Estimated by a model fitted to DFT

| Compound | Case | Theory | Remark | Result |
|---|---|---|---|---|
| zinc-blende GaAs | Lu on Ga's site next to interstitial C | ML-HSE06 | shallow levels aren't counted | transition level above valence band (+1/0) 0.25 eV |
| argutite (GeO2) | Li on the Ge site next to S substituting for O | surrogate HSE06 | shallow levels aren't counted | transition level above valence band (-1/-2) 2.45 eV |
| rhombohedral LaAlO3 | Hf_Al-W_Al complex | surrogate HSE06 | shallow levels aren't counted | thermodynamic charge transition level (+1/0) from the valence band 4.81 eV |
| polar orthorhombic HfO2 | P substituting for Hf in the first coordination shell of the Fe_i defect | ML-HSE06 | shallow levels aren't counted | transition level above valence band (-4/-5) 5.72 eV |